Learned estimates of DFT results for known or invented materials

ML-r2SCAN+rVV10 run on monoclinic AuAlTe (C2/m) finished: zero point energy = 29.0 meV/atom
ML-r²SCAN run on tetragonal MgCrAlO4 (P42/m) finished: zero point energy = 84 meV/atom